Estimated by a model fitted to DFT

Fd-3m TiW(100) [bcc (100)] on I4/mmm Pa(110) by surrogate r2SCAN+rVV10 -> ideal work of separation (W_sep) 3.76 J m-2
Sb (0001) deposited on Fe2P-structured Pd2Si (0001) by surrogate r2SCAN+rVV10 (remark: this method has passed no lab check, and failed one on pairs that react) -> separation work 1.26 J m-2